Task: estimate the ML-r²SCAN result for Mg8Pd4Sr (I4/mmm, #139).
Answer: unscreened plasma energy of free electrons 5.12 eV

Task: estimate the ML-r²SCAN result for TaCa6N8 (Fm-3m, #225).
Answer: unscreened plasma energy of free electrons 1.55 eV

Task: estimate the ML-r²SCAN result for BaLaPt2Si6 (Amm2).
Answer: unscreened plasma energy of free electrons 3.94 eV

Task: estimate the ML-r²SCAN result for Pd12Ga2Zn5Ti3La6 (P4/mmm, #123).
Answer: unscreened plasma energy of free electrons 2.81 eV